Machine-learning estimates, not calculations

Calculations on the BeAl$_{2}$O$_{4}$(100) (olivine structure)–Sr(001) interface with estimated r²SCAN+rVV10 (remark: this method failed a lab check: a work of adhesion's change between two substrates) yield an ideal work of separation of 2.1 J/m^2.
With estimated r²SCAN+rVV10, we obtain for the hexagonal MoS$_{2}$(0001)/rhombohedral CsICl$_{2}$(01$\bar{1}$2) interface an ideal work of separation of 0.2 J/m^2.
With estimated r²SCAN+rVV10, we obtain for the cubic KCl(110)/monoclinic InTaO$_{4}$(110) interface an ideal work of separation of 0.5 J/m^2.
Calculations on the CsCl-type NdCd(100)/orthorhombic CaH$_{2}$(011) interface with estimated r²SCAN+rVV10 (remark: this method failed a lab check: work of separation) yield an ideal work of separation of 1.3 J/m^2.
With estimated r²SCAN+rVV10, we obtain for I41/amd YSi2(001) on Fm-3m ThP(100) an ideal work of separation of 1.5 J/m^2.
Calculations on the cubic Ca$_{3}$BiN(110)/orthorhombic Si$_{2}$N$_{2}$O(110) interface with estimated r²SCAN+rVV10 yield an ideal work of separation of 1.8 J/m^2.
With estimated r²SCAN+rVV10, we obtain for the cubic Fe(110)/hcp Lu(0001) interface an ideal work of separation of 4 J/m^2.
Calculations on Fd-3m C(110) on Ibam Ba2ZnBi2(010) with estimated r²SCAN+rVV10 yield an ideal work of separation of 1.5 J/m^2.
Calculations on the cubic LaPd$_{3}$(110)/cubic HfN(100) interface with estimated r²SCAN+rVV10 yield an ideal work of separation of 2.6 J/m^2.
Calculations on P-4m2 AlInP2(100) [zincblende (110)] on I4/m CsAgO(110) with estimated r²SCAN+rVV10 yield an ideal work of separation of 0.5 J/m^2.
With estimated r²SCAN+rVV10, we obtain for the cubic Si(110)/cubic FeSi(110) interface an ideal work of separation of 3.2 J/m^2.
With estimated r²SCAN+rVV10, we obtain for the hexagonal NbSi$_{2}$(10$\bar{1}$0)/cubic GaP(110) interface (remark: this method failed a lab check: work of separation) an ideal work of separation of 1.7 J/m^2.